Machine-learning estimates, not calculations

{"formula": "BaHBr(001) deposited on BeO₂H₂(001)", "xc": "ML-r2SCAN+rVV10", "W_sep [J m-2]": 0.6}
{"formula": "ZrH₂(101) deposited on MgAu(110)", "xc": "ML-r2SCAN+rVV10", "W_sep [J m-2]": 1.75}
{"formula": "Cu₂ZnGeSe₄(001) deposited on K₂HgO₂(001)", "xc": "ML-r2SCAN+rVV10", "W_sep [J m-2]": 0.54}
{"formula": "fcc Co(110) deposited on ErMg(110)", "xc": "ML-r2SCAN+rVV10", "W_sep [J m-2]": 3.36}